Machine-learning estimates (not simulated directly):

Crystal & Symmetry & System & Functional & Result \\
\hline
KSe$_{3}$ & P$\bar{4}$2$_{1}$m & - & ML-r2SCAN+rVV10 & vibrational free energy at 600 K -218 meV per atom \\
Mg$_{3}$Zr$_{12}$SbIr$_{2}$ & P$\bar{6}$2m & - & ML-r²SCAN & T$_{lum}$ (film thickness 10 nm) 22.8 % \\
Sr$_{2}$IrGa$_{2}$ & C2/m & - & ML-r²SCAN & ρλ along the worst axis 60 ×10⁻¹⁶ Ω m² \\
Cu$_{6}$NiGa$_{5}$ & Cmmm & - & ML-r²SCAN & stiffness coefficient c$_{44}$ 62.9 GPa \\
La$_{2}$Ni$_{3}$IrIn$_{4}$ & P$\bar{4}$m2 & - & ML-r²SCAN & logarithmic derivative of the magnetic moment with respect to volume 3.57 \\
Ag3CeF7 & Cm & - & ML-r²SCAN & T$_{Debye}$ 199 K \\
CaYAuO3 & P21/m & - & ML-r2SCAN+rVV10 & largest gap in the vibrational density of states (VDOS) 16 cm^-1 \\
Ag$_{2}$CdMnBr$_{6}$ & R3 & - & ML-r2SCAN+U+rVV10 & effective electron mass in the c direction 0.31 m_0 \\
HfInGe$_{2}$ & I4/mmm & - & ML-r²SCAN & rms band velocity at the Fermi level 6.85 ×10⁵ m/s \\
SrRu$_{2}$Ga$_{9}$ & P6/mmm & - & ML-r²SCAN & ε″ (interband, 1 eV) 15.6 \\
Mg$_{3}$Zn$_{2}$CdF$_{12}$ & Cmc2$_{1}$ & - & ML-r2SCAN+U shifted to the HSE06 gap & direct-transition absorption coefficient α(589 nm) 0.0 per μm \\
Al$_{2}$HgTe$_{4}$As$_{6}$S$_{15}$ & I$\bar{4}$ & - & ML-r2SCAN+rVV10 shifted to the HSE06 gap & static index of refraction (electronic only) 2.76 \\
SrAl$_{4}$O$_{7}$ & Pnma & (011) surface plane, from the bulk band edges & ML-HSE06 & electron affinity χ 1.92 eV \\
interface of Al$_{0.5}$Ga$_{0.5}$P with ZnSe$_{0.9375}$Te$_{0.0625}$, coherently strained to (001)-oriented AlAs$_{0.0625}$P$_{0.9375}$ & - & - & ML-HSE06 + SOC & predicted band gap of ZnSe$_{0.9375}$Te$_{0.0625}$ 2.14 eV \\
C$_{3}$H$_{11}$N$_{6}$O$_{3}$PS$_{2}$ & P1 & - & ML-r2SCAN+rVV10 shifted to the HSE06 gap & static index of refraction (electronic only) 1.75 \\
Ni6B & P4/mmm & - & ML-r²SCAN & largest on-site spin moment (sphere-integrated) 0.72 Bohr magnetons \\